{"formula": "ordered GaAs0.5Sb0.5", "sg": "P-4m2", "case": "Sb self-interstitial", "xc": "ML-r2SCAN+rVV10 with HSE06 band edges", "remark": "further charges may be stable", "Ec − ε(+/0) [eV]": 0.26}
{"formula": "beta-Fe2O3", "case": "vacant O site", "xc": "ML-DD-RSH-CAM", "remark": "further charges may be stable", "Ec − ε(+/0) [eV]": 1.19}
{"formula": "ZrS2", "sg": "P63/mmc", "case": "substitutional Cr on the Zr site", "xc": "ML-hybrid DFT (HSE06)", "remark": "further charges may be stable", "Ec − ε(+/0) [eV]": 1.63}
{"formula": "Sc2S3", "sg": "P-1", "case": "substitutional Mg on the Sc site", "xc": "ML-r2SCAN with HSE06 band edges", "remark": "further charges may be stable", "Ec − ε(+/0) [eV]": 2.16}
{"formula": "MgY2Te4", "sg": "P21", "case": "Zn on Mg's site", "xc": "ML-hybrid DFT (HSE06)", "remark": "further charges may be stable", "Ec − ε(+/0) [eV]": 1.68}
{"formula": "SnIn2Se4", "sg": "Pnma", "case": "Se-on-In antisite", "xc": "ML-r2SCAN+rVV10 with HSE06 band edges", "remark": "further charges may be stable", "Ec − ε(+/0) [eV]": 0.48}
{"formula": "CaSe", "sg": "Fm-3m", "case": "substitutional As on the Se site", "xc": "ML-hybrid DFT (HSE06)", "remark": "further charges may be stable", "Ec − ε(+/0) [eV]": 2.71}
{"formula": "YAgMo2O8", "sg": "C2/m", "case": "interstitial Ag", "xc": "ML-r2SCAN with HSE06 band edges", "remark": "further charges may be stable", "Ec − ε(+/0) [eV]": 0.80}